# Neural-network predictions for known or invented materials (not simulated directly)

crystal; symmetry; theory; CIE 1976 lightness
BaNi4P2; Cmmm; ML-DFT (r2SCAN); 75
PbPd₂O₄; I4₁/a; ML-DFT (r2SCAN); 62
Y3Mn4Ga4; Immm; ML-DFT (r2SCAN); 76
CuAuZr₂; I4/mmm; ML-DFT (r2SCAN); 77
Ba4Pd3; R-3m; ML-DFT (r2SCAN); 71
NaMg₄Pd₅; P4/mmm; ML-DFT (r2SCAN); 84
Sr₁₂Ru₆Al; Im3̄; ML-DFT (r2SCAN); 76
Pu₆Pd₄F₁₉; Imm2; ML-r2SCAN+U; 44
ScTe₂S; Cmcm; ML-r2SCAN+rVV10; 78
Sr₂YGaPd₃Pt₂; P4/mmm; ML-DFT (r2SCAN); 76
Sc₂AlN; R3̄m; ML-DFT (r2SCAN); 75
MnNi₆Zn₂; Fmmm; ML-DFT (r2SCAN); 82
Ba₃B₅; Cmcm; ML-DFT (r2SCAN); 63
La₂NbAuC; Pmm2; ML-DFT (r2SCAN); 76
TbFe₂Co₂Si₆; Pm; ML-DFT (r2SCAN); 74
BaSr4Ca8; C2/m; ML-DFT (r2SCAN); 88
Y2Rh2Ga3; C2/m; ML-DFT (r2SCAN); 75
Mg4Pt5Ga; P4/mmm; ML-DFT (r2SCAN); 81
Zr₂IrAl₂; P4/mbm; ML-DFT (r2SCAN); 76
Ag₂Ga₂Sn; P4/mbm; ML-DFT (r2SCAN); 93
Mn3Ni7Mo2Pt5; I4/mmm; ML-DFT (r2SCAN); 84
Ca₃NiSi₃; C2/m; ML-DFT (r2SCAN); 70
TiCrTe₄; P2/m; ML-r2SCAN+rVV10; 67
La7Sc5Ge2Pd5Pt; R3; ML-DFT (r2SCAN); 76
PtTiGa₆; P6̄m2; ML-DFT (r2SCAN); 82
Y₂Ir₃Ga; Pmm2; ML-DFT (r2SCAN); 80
LaCuAl5; P4/mmm; ML-DFT (r2SCAN); 83
Sr₂Mg₁₅In₂; R3̄m; ML-DFT (r2SCAN); 92
Sr2W3CuGe4; P-4m2; ML-DFT (r2SCAN); 75
Sc₂InCo₂Ge₂Ir; P3m1; ML-DFT (r2SCAN); 75
Ti₂Mo; I4/mmm; ML-DFT (r2SCAN); 79
Ca₂Sc₃Al₄Sn; P4̄m2; ML-DFT (r2SCAN); 78